# Values estimated by a neural network for possibly hypothetical materials

Calculations on the TiCu2Al/diamond(100) interface with ML-r²SCAN with HSE06 band edges (remark: this method failed a lab check) yield an electron barrier of 4.10 eV.

With ML-r2SCAN, we obtain for CCaGe (space group R-3m, no. 166) a formation energy of -0.29 eV/atom.

Calculations on the (001) facet of Al2La4S (space group P2_1, no. 4) with ML-r²SCAN+rVV10 yield a surface energy of 0.92 J/m2.

Calculations on a-B–Ca–O–N (37.7 at.% B, 9.4 at.% Ca, 27 at.% O and 25.9 at.% N) with ML-r²SCAN+rVV10 (remark: a learned potential made the glass) yield a formation energy of -1.87 eV/atom.

Calculations on CaY2ScCo (space group P4/mmm) with ML-r2SCAN yield a formation energy of 0.04 eV/atom.

With ML-r²SCAN+rVV10 with HSE06 band edges, we obtain for CuZn(110) on BeAl2O4(100) (olivine structure) an electron barrier of 4.90 eV.

Calculations on BaP6PbO11 (space group P-1) with ML-r2SCAN yield a static dielectric constant of 8.2.

Calculations on Rb3ScTe3 (space group C2/m, no. 12) with ML-HSE06 yield a predicted band gap of 2.78 eV.

With ML-HSE06, we obtain for the (100) facet of silver aluminium sulfide (space group Pna2_1, no. 33) (from the bulk band edges) an ionization energy of 7.03 eV.

Calculations on a solid solution of nitrogen in copper at a temperature of 450 K with ML-r2SCAN yield a free energy of segregation to grain boundaries of -0.66 eV.

With ML-r²SCAN+rVV10, we obtain for cubic GaN(110) on an InGaAs2(112) [zincblende (110)] substrate (remark: this method failed a lab check) a work of separation of 1.15 J/m².

Calculations on Ge3N5Sc (space group P2_1, no. 4) with ML-r2SCAN yield an electronic permittivity by r2SCAN of 5.39.